Values estimated by a neural network for materials that may not exist (not calculations).

AuSiTe in C2/m, Au and Si on each other's sites, charge: 0 by ML-r²SCAN => formation energy of a close antisite pair 1.34 eV
Ga2Te5 in I4/m, Ga and Te on each other's sites, charge: 0 by ML-r2SCAN+rVV10 => formation energy of a close antisite pair 2.56 eV
La₃Al₂GaSn₂Pt₁₀ in P6₃/mmc, Pt and Sn on each other's sites, charge: 0 by ML-r²SCAN => formation energy of a close antisite pair 1.82 eV
MgGeN₂ in Pna2₁, Mg and Ge on each other's sites, charge: 0 by ML-r²SCAN => formation energy of a close antisite pair 2.29 eV
Mg₈Pb₃ in R3̄m, Mg and Pb on each other's sites, charge: 0 by ML-r²SCAN => formation energy of a close antisite pair 0.71 eV
Ca₂AlTaO₆ in P4mm, Ta and Al on each other's sites, charge: 0 by ML-r²SCAN => formation energy of a close antisite pair 0.71 eV
BiInS₂ in P3̄m1, In and Bi on each other's sites, charge: 0 by ML-r²SCAN => formation energy of a close antisite pair 0.57 eV
Ag₃Hf in Pm3̄m, Ag and Hf on each other's sites, charge: 0 by ML-r²SCAN => formation energy of a close antisite pair 0.69 eV